# Values estimated by a neural network for materials that may not exist (not calculations)

ML-r²SCAN+U and HSE06 predicts that Bi2FeAlO6 (space group Pc) has a high-frequency dielectric constant of 5.50. ML-r²SCAN+D3 predicts that amorphous As24Ge16Si17Te36Se7 (remark: a learned potential made the glass) has a predicted Eg (without band tails) of 1.21 eV. ML-DFT (r2SCAN) gives the (11-22) surface of AuBe (space group P-6m2) a surface energy σ of 1.17 J/m^2. ML-r²SCAN+rVV10 gives amorphous 38.9La2O3–61.1WO3 (mol%) (remark: a learned potential made the glass) a density of 6.40 g/cm^3. ML-hybrid DFT (HSE06) predicts that amorphous Sb14Si9S67Se10 (remark: a learned potential made the glass) has a predicted Eg (without band tails) of 2.36 eV. ML-r²SCAN+rVV10 gives the Y(Mn6H4O3P)(SO4)·2H2O (010) surface (space group P-1) a surface energy σ of 0.53 J/m^2. ML-r²SCAN+rVV10 predicts that the Pb (001)/YAlO3 (100) interface (remark: this method failed a lab check) has an interfacial work of separation of 0.55 J/m^2. ML-DFT (r2SCAN) predicts that a neutral O-site vacancy in O3PbSb (space group R3c) (O-rich) has an E_f of 2.57 eV. ML-r²SCAN with HSE06 band edges gives a TiPdGe contact to ZnS (110) (remark: this method failed a lab check) an n-type Schottky barrier height of 1.28 eV. ML-DFT (r2SCAN) gives an amorphous SiO2/HfO2 stack with an oxide layer whose cations are 75% thulium and 25% silver (remark: a learned potential made the glass; this method failed a lab check; the HfO2 is largely crystalline) a threshold-voltage change (ΔVTH) of -0.609 V. ML-DFT (r2SCAN) gives the silver scandium oxide AgScO2 (space group P1) an isotopically pure average lattice thermal conductivity at room temperature (r2SCAN, BTE) of 4.3 W m-1 K-1. ML-r²SCAN+rVV10 with HSE06 band edges predicts that rhombohedral SrZrN2 (10-14) on SiO2 (100) [P4_12_12] has a valence band offset of SrZrN2 with respect to SiO2 of 3.32 eV. ML-DFT (r2SCAN) predicts that the Sm-Pa-Cu-Au compound SmPaCuAu (space group Pm-3m) has an ωp of 4.10 eV. ML-r²SCAN with HSE06's shift predicts that amorphous Si73Bi27 oxide (remark: a learned potential made the glass; this method failed a lab check) has a predicted Tauc band gap of 4.64 eV. ML-r²SCAN+rVV10 with HSE06 band edges gives cubic HgF2 (100) on orthorhombic Rb2S3 (100), fit 3 a valence band offset of HgF2 with respect to Rb2S3 of -2.07 eV. ML-r²SCAN+rVV10 with HSE06 band edges gives cubic Nb3Pt (100) deposited on trigonal SiO2 (10-10) (remark: this method failed a lab check) an n-type Schottky barrier height of 3.03 eV. ML-DFT (r2SCAN) predicts that the magnesium titanium nitride Mg2Ti3N2 (space group P-3m1) has a predicted bandgap energy of 0.00 eV. ML-r²SCAN with HSE06 band edges predicts that a PdSn4 contact to GaN (0001) (remark: this method failed a lab check) has an n-type Schottky barrier height of 1.00 eV. ML-r²SCAN+rVV10 with HSE06 band edges gives orthorhombic V6Si5 (110) deposited on tetragonal Ba2HfS4 (001), fit 2 (remark: this method failed a lab check) an n-type Schottky barrier height of -0.79 eV. ML-r²SCAN+rVV10 with HSE06 band edges predicts that Cu3Au(111) on Al2O3(0001) (corundum structure) has an n-type Schottky barrier height of 5.33 eV. ML-r²SCAN+rVV10 gives glassy Zr₀.₄₂Al₀.₃₃Y₀.₁₃Bi₀.₁₂O₀.₈₂N₀.₅₉ (remark: a learned potential made the glass) a density of 5.29 g/cm^3. ML-HSE06 + SOC gives the GaAs/ZnSeTe (37.5% Te) interface, coherently strained to (001)-oriented InAs0.375P0.625 (remark: this method failed a lab check) a conduction band offset of ZnSe0.625Te0.375 with respect to GaAs of 0.60 eV. ML-r²SCAN+rVV10 predicts that the yttrium indium sulfide YInS3 (space group P2_1/m) (remark: without LO-TO splitting) has a highest phonon wavenumber at q = 0 (without LO–TO splitting) of 366 cm⁻¹. ML-DFT (r2SCAN) gives the barium palladium titanium oxide Ba4PdTi3O12 (space group P3m1) an electron effective mass of 3.1 m0. ML-DFT (r2SCAN) gives the Sr-Rh-Bi compound Sr3Rh2Bi3 (space group Cmcm) an intrinsic resistivity at 300 K of 81 μΩ cm. ML-hybrid DFT (HSE06) gives the neodymium yttrium oxide NdY3O6 (space group Ia-3) (remark: 4f levels left out) a predicted bandgap energy of 5.37 eV. ML-DFT (r2SCAN) gives Mn4NiRhS8Te8Zr4 (space group P-42m) a predicted bandgap energy of 0.00 eV. ML-r²SCAN with HSE06 band edges gives Ta on B's site in SbB3O6 (space group Cmc21) (remark: further charges may be stable) a charge-state transition level (0/+) referenced to the VBM of 3.22 eV. ML-r²SCAN+U predicts that the strontium yttrium tungsten oxide Sr2YWO6 (space group P2_1/c) has a predicted bandgap energy of 1.17 eV. ML-DFT (PBEsol) predicts that B3CaHf2N11Sc5 (space group Fmm2) has a shear modulus of 130 GPa. ML-r²SCAN+rVV10 gives the Hf (0001)/VN (001) interface (remark: this method failed a lab check) an interfacial work of separation of 3.32 J/m^2. ML-DFT (r2SCAN) predicts that Y dissolved in Ag at 450 K has a Gibbs energy of GB segregation of -0.45 eV.